Machine-learning estimates, not calculations

According to estimated r2SCAN+rVV10, InGaSb₂ (100) [zincblende (110)]/SrCN₂ (01-12) has an ideal work of separation (W_sep) of 0.4 J/m².
At the estimated r2SCAN+rVV10 level, Cu₃Au (111) on a MnP-structured PdSi (011) substrate (remark: this method has passed no lab check, and failed one on pairs that react) shows a separation work of 2.7 J/m².
According to estimated r2SCAN+rVV10, Ca (001) on a wurtzite-structured ZnO (10−10) substrate (remark: this method failed a lab check: a work of adhesion's change between two substrates) has a separation work of 1.9 J/m².
According to estimated r2SCAN+rVV10, I-42d MgGeP2(001) on Pnnm In4Se3(010) has an ideal work of separation (W_sep) of 0.6 J/m².